A fitted model's guesses for real and hypothetical materials (not simulated directly).

BaxSr1−xHfO3 (x = 0.5)–Y0.5Bi0.5Sc0.25Lu0.75O3 heterointerface on Ba0.5Sr0.5HfO3(001); an ML model of a dielectric-dependent hybrid+SOC (remark: this method failed a lab check); valence band offset (first layer relative to the second layer) -1.36 eV
LaAlxSc1−xO3 (x = 0.75)–NaNbxSb1−xO3 (x = 0.75) heterointerface on LaAlO3(001); an ML model of a dielectric-dependent hybrid+SOC (remark: this method failed a lab check); valence band offset (first layer relative to the second layer) 0.29 eV
β-AlxIn1−xGaO3 (x = 0.75)–β-(AlxGa1−x)2O3 (x = 0.25) heterointerface on β-AlIn0.25Ga0.75O3(−201); an ML model of a dielectric-dependent hybrid+SOC (remark: this method failed a lab check); valence band offset (first layer relative to the second layer) 0.09 eV
NaNbxSb1−xO3 (x = 0.75)–NaSbO3 heterointerface on La0.5Y0.5AlO3(001); an ML model of a dielectric-dependent hybrid+SOC (remark: this method failed a lab check); valence band offset (first layer relative to the second layer) 0.65 eV
β-AlGaO3–β-AlInxGa1−xO3 (x = 0.25) heterointerface on β-Al0.25Ga1.75O3(010); an ML model of a dielectric-dependent hybrid+SOC (remark: this method failed a lab check); valence band offset (first layer relative to the second layer) 0.08 eV
PbHfO3–KxNa1−xSbO3 (x = 0.5) heterointerface on SrTiO3(001); an ML model of a dielectric-dependent hybrid+SOC (remark: this method failed a lab check); valence band offset (first layer relative to the second layer) 1.52 eV
PbTiO3–YInO3 heterointerface on K0.5Ag0.5Ta0.25Sb0.75O3(001); an ML model of a dielectric-dependent hybrid+SOC (remark: this method failed a lab check); valence band offset (first layer relative to the second layer) 1.01 eV
BaHfxGe1−xO3 (x = 0.5)–SrHfO3 heterointerface on PrScO3(001); an ML model of a dielectric-dependent hybrid+SOC (remark: this method failed a lab check); valence band offset (first layer relative to the second layer) 0.17 eV
La0.5Bi0.5Ga0.5In0.5O3–BaxPb1−xTiO3 (x = 0.5) heterointerface on PrAlO3(001); an ML model of a dielectric-dependent hybrid+SOC (remark: this method failed a lab check); valence band offset (first layer relative to the second layer) -0.23 eV
β-(AlxGa1−x)2O3 (x = 0.625)–β-(AlxGa1−x)2O3 (x = 0.375) heterointerface on β-Lu0.75Ga1.25O3(010); an ML model of a dielectric-dependent hybrid+SOC (remark: this method failed a lab check); valence band offset (first layer relative to the second layer) -0.09 eV
Ca0.5Pb0.5HfO3/PbSnO3 on Y0.5Bi0.5Sc0.75Lu0.25O3(001); an ML model of a dielectric-dependent hybrid+SOC (remark: this method failed a lab check); valence band offset (first layer relative to the second layer) 0.53 eV
β-In0.5Ga1.5O3/β-Al1.5Ga0.5O3 on β-Sc0.75Ga1.25O3(001); an ML model of a dielectric-dependent hybrid+SOC (remark: this method failed a lab check); valence band offset (first layer relative to the second layer) 0.41 eV
SrZrxTi1−xO3 (x = 0.75)–CaZrxSn1−xO3 (x = 0.75) heterointerface on PbHf0.75Sn0.25O3(001); an ML model of a dielectric-dependent hybrid+SOC (remark: this method failed a lab check); valence band offset (first layer relative to the second layer) 0.29 eV
PbHfxSn1−xO3 (x = 0.25)–PbTiO3 heterointerface on LaInO3(001); an ML model of a dielectric-dependent hybrid+SOC (remark: this method failed a lab check); valence band offset (first layer relative to the second layer) -0.47 eV
SrSnxGe1−xO3 (x = 0.75)–LaScO3 heterointerface on Ba0.5Sr0.5TiO3(001); an ML model of a dielectric-dependent hybrid+SOC (remark: this method failed a lab check); valence band offset (first layer relative to the second layer) -0.61 eV
LaAlxLu1−xO3 (x = 0.75)–PbHfO3 heterointerface on SrTiO3(001); an ML model of a dielectric-dependent hybrid+SOC (remark: this method failed a lab check); valence band offset (first layer relative to the second layer) -0.56 eV